Estimated by a model fitted to DFT

Formula; Method; Remark; Result
P4/mmm NbIr(101) on I41/a ZrGeO4(001); estimated r2SCAN+rVV10; this method failed a lab check: work of separation; work of separation (WoS) 2.1 J m-2
monoclinic Co₂Al₉(101) deposited on cubic AlSb(110); estimated r2SCAN+rVV10; this method failed a lab check: work of separation; work of separation (WoS) 1.57 J m-2
orthorhombic MoO₃(100) deposited on tetragonal LaCuOSe(100); estimated r2SCAN+rVV10; -; work of separation (WoS) 0.65 J m-2
Imma NiFe2O4(100) [spinel (110)] on F-43m CdSe(110); estimated r2SCAN+rVV10; -; work of separation (WoS) 1.22 J m-2
Cd(0001) on BeAl2O4(101) (olivine structure); estimated r2SCAN+rVV10; this method failed a lab check: a work of adhesion's change between two substrates; interfacial cleavage energy 0.66 J m-2
cubic Rb₂PtCl₆(111) deposited on trigonal SnSe₂(0001); estimated r2SCAN+rVV10; -; work of separation (WoS) 0.23 J m-2
tetragonal K₂HgO₂(001) deposited on hexagonal ZnO(112̄0); estimated r2SCAN+rVV10; -; work of separation (WoS) 0.89 J m-2
Pm-3m LuMg(110) on P63/mmc Tm(0001); estimated r2SCAN+rVV10; -; work of separation (WoS) 2.31 J m-2